Crystal	Method	Remark	Electron barrier [eV]
Fm-3m Cu (111) on R-3 MgPdF6 (21-3-2)	ML-r2SCAN+rVV10 with HSE06 band edges	this method failed a lab check	0.88
P21/c MoO2 (10-1) on P63mc MgTe (10-10)	ML-r2SCAN+rVV10 with HSE06 band edges	this method failed a lab check	2.46
Pm-3m HfRu (110) on Fm-3m NaCl (100)	ML-r2SCAN+rVV10 with HSE06 band edges	this method failed a lab check	1.59
I4/mcm Hf2Si (101) on R-3m GeSb2Te4 (0001)	ML-r2SCAN+rVV10 with HSE06 band edges	this method failed a lab check	0.05
Pm-3m YMg (100) on Pnma SrZrO3 (010)	ML-r2SCAN+rVV10 with HSE06 band edges	this method failed a lab check	0.65
Pnma Ni2Si (001) on I-42d CuInTe2 (001)	ML-r2SCAN+rVV10 with HSE06 band edges	this method failed a lab check	0.60
Im-3m Nb(110) on F-43m Li2AgSb(100)	ML-r2SCAN+rVV10 with HSE06 band edges	this method failed a lab check	0.77
Pa-3 CoS2 (100) on Pmc21 ScAlN2 (110) [wurtzite (10-10)], fit 4	ML-r2SCAN+rVV10 with HSE06 band edges	this method failed a lab check	2.61